Estimated by a model fitted to DFT

Formula  Functional  Remark  Result
P21/c La2Si2O7(001) on Pnnm CaCl2(110)  estimated r2SCAN+rVV10  -  work per unit area to separate the interface into two free surfaces 1.07 J/m^2
Fm-3m Au(100) on I4/mmm Pt2Si(112)  estimated r2SCAN+rVV10  -  work per unit area to separate the interface into two free surfaces 2.6 J/m^2
VSi2 (0001) with a Cu (001) overlayer  estimated r2SCAN+rVV10  this method has passed no lab check, and failed one on pairs that react  reversible work per unit area to separate the interface into two free surfaces 3.36 J/m^2
Fm-3m LaBi(100) on P63/mmc Nb2AlC(10-10)  estimated r2SCAN+rVV10  -  work per unit area to separate the interface into two free surfaces 1.35 J/m^2
Pnma Ru2Si(010) on Pm-3m LaZn(110)  estimated r2SCAN+rVV10  -  work per unit area to separate the interface into two free surfaces 3.33 J/m^2
ZrSi (001)/Mo2B (101) junction  estimated r2SCAN+rVV10  -  work per unit area to separate the interface into two free surfaces 4.5 J/m^2
ScPt (110)/ZnO (11-20) junction  estimated r2SCAN+rVV10  this method failed a lab check: work of separation  work per unit area to separate the interface into two free surfaces 3.12 J/m^2
InF3 (0001)/Cr2O3 (0001) junction  estimated r2SCAN+rVV10  -  work per unit area to separate the interface into two free surfaces 1.41 J/m^2